Sn3Te2Se in P-3m1, (10-10) surface
functional: ML-r²SCAN+rVV10
work function Φ: 4.1 eV

potassium manganese gold selenide (K2MnAuSe4) in Amm2
functional: ML-r²SCAN+rVV10
conduction-band effective mass: 0.7 m₀

Ni3C(01-12) [R-3c]/Rb2PtCl6(110) [Fm-3m] interface
functional: ML-r²SCAN+rVV10 with HSE06 band edges
remark: this method failed a lab check
barrier height Φ_Bn: 0.5 eV

La2BiO2(101) [I4/mmm]/NaH(100) [Fm-3m] interface
functional: ML-r²SCAN+rVV10 with HSE06 band edges
remark: this method failed a lab check
barrier height Φ_Bn: 2.1 eV